ML-r²SCAN+rVV10 predicts that a Ca(001) coating on anti-rutile-type Ti₂N(101) (remark: this method failed a lab check) has an equilibrium contact angle of 0 °.